Estimates, from a fitted model

Each compound, then its ML-estimated linear thermal expansion coefficient [10⁻⁶/K]
Ta₅As₃ 8
AuTiNi₂ 12
Fm3̄m Mn₀.₉₆Co₀.₀₄O 12
MgH1.77F0.23 16
Cu₃Al₂Zr₆O₁₈ 6.5
Ga₁.₁₂Fe₀.₈₈O₃ 9
Im3̄m Ga₀.₅V₀.₅ 11
Sn₂Yb₃K₃O₁₀ 11